Machine-learning estimates, not calculations

hafnium monosilicide (001) [Pnma] grown on tantalum arsenide (103) [I41md] / ML-estimated r²SCAN+rVV10 / work of separation 2.1 J/m²
tungsten disilicide (001) [I4/mmm] grown on BaAgP(0001) [P63/mmc] / ML-estimated r²SCAN+rVV10 (remark: this method failed a lab check: work of separation) / work of separation 0.86 J/m²
iron(110) [Im-3m] grown on carbon(110) [Fd-3m] / ML-estimated r²SCAN+rVV10 (remark: this method failed a lab check: work of separation) / work of separation 5.13 J/m²
titanium(III) oxide (0001) [R-3c] grown on tantalum nitride (10-10) [P-62m] / ML-estimated r²SCAN+rVV10 / work of separation 3.46 J/m²